Task: estimate the ML-r²SCAN with HSE06's shift result for amorphous Al66S34 oxynitride with 39% N (remark: a learned potential made the glass; this method failed a lab check).
Answer: predicted Tauc gap 4.73 eV

Task: estimate the ML-r²SCAN with HSE06's shift result for amorphous Hf79P13Zr6Si2 oxide (remark: a learned potential made the glass; this method failed a lab check).
Answer: predicted Tauc gap 5.55 eV

Task: estimate the ML-r²SCAN with HSE06's shift result for In₀.₂Sb₀.₄₁Se₀.₃₉ glass (remark: a learned potential made the glass; this method failed a lab check).
Answer: predicted Tauc gap 0.41 eV

Task: estimate the ML-r²SCAN with HSE06's shift result for Ge₀.₄₃Zr₀.₃₆Hf₀.₂₁O₂ glass (remark: a learned potential made the glass; this method failed a lab check).
Answer: predicted Tauc gap 5.19 eV

Q: What does ML-r²SCAN with HSE06's shift give for Ti₀.₇Zr₀.₃O₂ glass (remark: a learned potential made the glass; this method failed a lab check)?
A: The predicted Tauc gap is 4.11 eV.

Q: What does ML-r²SCAN with HSE06's shift give for Hf₀.₈₈Sr₀.₁₂O₁.₈₈ glass (remark: a learned potential made the glass; this method failed a lab check)?
A: The predicted Tauc gap is 5.52 eV.

Q: What does ML-r²SCAN with HSE06's shift give for Ti₀.₆₇Ca₀.₂₆P₀.₀₇O₁.₇₈ glass (remark: a learned potential made the glass; this method failed a lab check)?
A: The predicted Tauc gap is 4.27 eV.

Q: What does ML-r²SCAN with HSE06's shift give for amorphous Si95La3Al2 oxynitride with 30% N (remark: a learned potential made the glass; this method failed a lab check)?
A: The predicted Tauc gap is 5.44 eV.